At the ML-r2SCAN meta-GGA level, Mn4As6ON12 (I-43m) shows a shear modulus of 47.9 GPa.
According to ML-r2SCAN meta-GGA, cadmium selenate (Pmn21) has a shear modulus of 21.5 GPa.
At the ML-r2SCAN meta-GGA level, W3Cu4 (I4/mmm) shows a shear modulus of 90 GPa.
At the ML-r2SCAN meta-GGA level, Pb3Ba (R-3m) shows a shear modulus of 14.1 GPa.
At the ML-r2SCAN meta-GGA level, Zn2Hf6La3Ge4 (Immm) shows a shear modulus of 51 GPa.
According to ML-r2SCAN+rVV10, Ga2RbCsO4 (Pbca) has a shear modulus of 30.5 GPa.
According to ML-r2SCAN meta-GGA, Ni2ScLiGe2 (Pmc21) has a shear modulus of 54 GPa.
According to ML-r2SCAN meta-GGA, Mg13Ag12Au4 (Pmmn) has a shear modulus of 28.0 GPa.
According to ML-r2SCAN meta-GGA, Mn6H (P-4m2) has a shear modulus of 53 GPa.
At the ML-DFT (PBEsol) level, Ba5YN3 (C2/m) shows a shear modulus of 8.0 GPa.
At the ML-r2SCAN+rVV10 level, Sr7Ge3 (P63mc) shows a shear modulus of 16.8 GPa.
At the ML-r2SCAN+rVV10 level, CuSn7 (P-3m1) shows a shear modulus of 24.6 GPa.
According to ML-r2SCAN meta-GGA, calcium metaplumbate (R-3) has a shear modulus of 47.8 GPa.
At the ML-r2SCAN meta-GGA level, Ir4RuNb5 (P4/mmm) shows a shear modulus of 94 GPa.
According to ML-r2SCAN meta-GGA, Tb2Fe3Al (R-3m) has a shear modulus of 50 GPa.
According to ML-r2SCAN meta-GGA, YHf3N5 (P2/m) has a shear modulus of 121 GPa.